Estimated by a model fitted to DFT

germanium, complex of C on the Ge site and a Cr atom at an interstitial site
functional: ML-predicted HSE06
binding energy with pair and constituents neutral: 0.4 eV

wurtzite ZnO, 1NN complex of the Na_Zn substitutional defect with Se substituting for O
functional: ML-HSE06
binding energy (positive if they attract) (Na_Zn(-1) + Se_O(+1) → Na_Zn–Se_O(0)): 0.88 eV

monoclinic HfO2, Na at a site normally held by Hf directly beside the C_i defect
functional: ML-estimated HSE06
binding energy (positive if they attract) (Fermi level at the conduction band's bottom): -1.22 eV

wurtzite GaN (space group P63mc), nearest-neighbour pair of Mo on the Ga sublattice and the In-on-Ga substitution
functional: estimated HSE06
binding energy of the 0 complex: 0.05 eV

monoclinic ZrO2 (space group P21/c), single As atom replacing O immediately neighbouring the Ga_Zr substitutional defect
functional: ML-predicted HSE06
energy gain upon As_O(+5) + Ga_Zr(-1) → As_O–Ga_Zr(+4): 3.04 eV

4H-SiC, complex of a Mg atom occupying a Si site and a Ni interstitial
functional: ML-HSE06
reaction energy gain for Mg_Si(-1) + Ni_i(0) → Mg_Si–Ni_i(-1): 1.62 eV

β-Ga2O3, Cl interstitial paired with Li on the Ga sublattice at nearest-neighbour distance
functional: ML-estimated HSE06
binding energy (positive if they attract) (Fermi level at the host's own trapped hole's level): 1.33 eV

wurtzite AlN, gallium on the nitrogen site next to zirconium substituting for aluminum
functional: ML-estimated HSE06
charge-conserving binding energy for Ga_N(+3) + Zr_Al(+1) → Ga_N–Zr_Al(+4): -0.76 eV

InGaZnO4 (space group P2/m), substitutional Sb on the Zn sublattice beside Ba on the Zn site, an ordered alloy
functional: ML-predicted HSE06
complex binding energy for total charge +1: 0.07 eV

alpha-quartz SiO2 (space group P3221), one Zn atom in place of a host Si atom directly beside the V_O defect
functional: surrogate HSE06
energy lowering upon pairing, Zn_Si(-1) + v_O(0) → Zn_Si–v_O(-1): 3.25 eV

zinc-blende InP (space group F-43m), complex of Mo substituting for In and interstitial Na
functional: ML-estimated HSE06
energy gain upon Mo_In(0) + Na_i(+1) → Mo_In–Na_i(+1): 0.18 eV

hexagonal La2O3 (space group P-3m1), Se at a site normally held by O in the first coordination shell of Ga at a site normally held by O
functional: surrogate HSE06
neutral binding energy: 0.98 eV

zinc-blende GaSb, Zr on Ga's site next to interstitial N
functional: estimated HSE06
neutral-state association energy: 1.46 eV

α-Al2O3, Ge in place of one Al atom next to Re at an Al site
functional: ML-HSE06
stabilization energy of the pair in Ge_Al(+1) + Re_Al(+4) → Ge_Al–Re_Al(+5): -2.19 eV

bixbyite Y2O3, As_O-Sn_Y complex
functional: surrogate HSE06
binding energy (positive if they attract) (As_O(0) + Sn_Y(+1) → As_O–Sn_Y(+1)): 1.16 eV

B1 MgO, first-neighbour pair formed by Al on the Mg sublattice and substitutional Te on the O site
functional: ML-estimated HSE06
binding energy (positive if they attract) (Al_Mg(+1) + Te_O(0) → Al_Mg–Te_O(+1)): 0.44 eV

rutile SnO2, single B atom replacing Sn and a single F atom replacing O side by side
functional: ML-predicted HSE06
stabilization energy of the pair in B_Sn(-1) + F_O(+1) → B_Sn–F_O(0): 1.15 eV

zinc-blende GaP, nearest-neighbor pair of a Te atom occupying a P site and C on the P site
functional: estimated HSE06
binding energy for all-neutral constituents: 2.7 eV

HfZrO4 (space group Pc), substitutional lithium on the zirconium sublattice paired with silicon in place of one oxygen atom, an ordered alloy
functional: surrogate HSE06
defect-pair binding energy for Li_Zr(-3) + Si_O(+4) → Li_Zr–Si_O(+1): 4.39 eV

wurtzite BeO, missing Be atom beside Y substituting for Be
functional: surrogate HSE06
binding energy, neutral complex from neutral partners: 8.53 eV

C (space group Fd-3m), H interstitial next to a Na interstitial
functional: estimated HSE06
binding energy (positive if they attract) (H_i(+1) + Na_i(+1) → H_i–Na_i(+2)): -0.66 eV

bixbyite In2O3, Ba_In-S_O complex
functional: ML-estimated HSE06
binding energy of the pair in charge state -1: 0.11 eV

silicon, nearest-neighbour configuration of the Sn-on-Si substitution and an interstitial Mn atom
functional: ML-predicted HSE06
complex binding energy, Sn_Si(0) + Mn_i(+1) → Sn_Si–Mn_i(+1): 0.17 eV

CuAu-type InGaAs2, Al_Ga-Zr_Ga complex, an ordered alloy
functional: estimated HSE06
binding energy for E_F pinned at mid-gap: -0.02 eV

rhombohedral LaAlO3, complex of a Na_Al substitution and a Na atom occupying an Al site
functional: ML-estimated HSE06
binding energy of the pair in charge state -2: 0.55 eV

rutile (TiO2), tungsten in place of one titanium atom paired with an extra, interstitial fluorine atom
functional: ML-HSE06
neutral-state association energy: 2.48 eV

cubic Sc2O3, first-neighbour pair formed by N on the O sublattice and C on the Sc sublattice
functional: ML-HSE06
binding energy (positive if they attract) (C_Sc(+1) + N_O(+2) → C_Sc–N_O(+3)): 1.81 eV

zircon-type HfSiO4, Re on Hf's site next to a vacancy of Hf
functional: ML-estimated HSE06
pair binding energy for a Fermi level at mid-gap: 1.57 eV

zinc-blende AlAs (space group F-43m), interstitial Mn and Cu on the Al sublattice side by side
functional: surrogate HSE06
binding energy (positive if they attract) (between neutral defects): 2.58 eV

rutile GeO2, complex of the Cl-on-O substitution and the O monovacancy at nearest-neighbour separation
functional: surrogate HSE06
binding energy in the neutral charge state: 0.58 eV

cuprite (Cu2O), nearest-neighbor pair of a Sb atom occupying a Cu site and a Mg_Cu substitution
functional: ML-HSE06
binding energy (positive if they attract) (Fermi level at mid-gap): 0.17 eV

zinc-blende SiGe (space group F-43m), substitutional Ga on the Si sublattice paired with In on the Ge site, an ordered alloy
functional: ML-estimated HSE06
binding energy (positive if they attract) (Ga_Si(-1) + In_Ge(-1) + 2 h⁺ → Ga_Si–In_Ge(0)): 0 eV